crystal  symmetry  functional  stiffness matrix element C66 [GPa]
Ca5Sr5La2  C2/m, No. 12  ML-r²SCAN  10.8
Ni9Ga2In8VHf2  P4/mmm, No. 123  ML-r²SCAN  53.2
UK2Te2O8  P-1, No. 2  ML-r²SCAN  15.7
Pd4Ca  Immm, No. 71  ML-r²SCAN  52.4